Every entry in this file is a machine-learned estimate of what the listed functional would return, not a calculated or measured result. Some random noise has been added.

The estimated HSE06 functional places the pair dissociation energy (energy needed to split the neutral pair into isolated neutral defects) for SiGe containing the Cu_Ge substitutional defect and the Mg_Si substitutional defect as nearest neighbours at 1.32 eV.
System: the 1NN complex of the N interstitial with a substitutional Cu atom in Si; functional: estimated HSE06; defect binding energy (pair and separate parts all uncharged, positive means bound): 1.6 eV.
Modelling Pt(111)/Pt-ended delafossite-type PtCoO2(0001) with 12.5 S atoms per square nanometre between film and substrate (remark: not checked against measurements) with estimated r2SCAN, one finds that the work of separation (relaxed separated slabs minus the joined interface, per unit area, with the impurity on its preferred side) is 1.2 J/m².
The pair binding energy (energy of the isolated neutral defects minus that of the neutral pair) obtained with estimated HSE06 for one Al atom in place of a host Si atom and the Si vacancy in adjacent positions in the Si2N2O lattice is about 2.48 eV.
If estimated r2SCAN is used for interstitial Al placed at the EuSi2-on-Si(110) interface (remark: an idealized interface), the resulting segregation energy is -3.08 eV.
The estimated r2SCAN solute segregation energy (energy with the dopant at its preferred interface site less that with it in the semiconductor) for a single Mg atom replacing Si sitting between the IrSi film and the SiGe(001) surface (remark: an idealized interface) is about -1.9 eV.
What does estimated HSE06 give for the complex binding energy (sum of the two neutral formation energies minus that of the neutral pair) of the 1NN complex of the S-on-O substitution with an extra Cu atom between lattice sites in rutile SnO2? 0.1 eV.
System: an overlayer of V(110) on LaInO3(100) (orthorhombic perovskite structure) with 4.3 atoms/nm² of O at the buried interface (remark: not checked against measurements); functional: estimated r2SCAN; work of separation (relaxed, with the impurity staying on whichever surface gives the lower energy): 2.3 J/m2.
Our estimated HSE06 estimate of the neutral-pair binding energy (positive when the pair is more stable than its separate neutral parts) for interstitial Cl in the first coordination shell of Ti at an interstitial site in CeO2 (Fm-3m) is 3.09 eV.
Result for Sn(100)/ZrO2(001) (tetragonal zirconia structure) with Al at an areal density of 3.5 nm^-2 between film and substrate (remark: not checked against measurements), estimated r2SCAN level, relaxed work of separation (impurity left on the energetically preferred surface): about 0.85 J/m2.
If estimated HSE06 is used for the Ni_Ge substitutional defect as a nearest neighbour of Ba substituting for Ge in Ge (Fd-3m) (remark: all defects neutral), the resulting defect-pair binding energy is about 1.78 eV.
The binding energy that estimated HSE06 assigns to the 1NN complex of La substituting for Si with one Zn atom in place of a host Si atom in SiGe, ordered as zinc blende (the real alloy is random) (remark: all defects neutral) is 1.2 eV.
When an extra B atom between lattice sites bound to a vacancy with one P on neighbouring lattice sites in Ge is treated with estimated HSE06, the interstitial trapping energy (energy before capture minus energy after, neutral charge states throughout) is 5.3 eV.
The predicted interstitial-to-cluster binding energy for an extra Pt atom between lattice sites held at the vacancy-centred Be2V cluster in Si (Fd-3m) (remark: all defects neutral), using estimated HSE06, is 4.3 eV.
In the estimated HSE06 description of the nearest-neighbour pair of a substitutional Ti atom and the Zr interstitial in Si (Fd-3m), the pair binding energy (neutral charge states, negative if unbound) is 1.5 eV.
